Machine-learning estimates, not calculations

Within ML-DFT-HSE06, N migration by the interstitial mechanism in SiC (P63mc) (4H, charge +1) is found to have a migration barrier of 2.68 eV.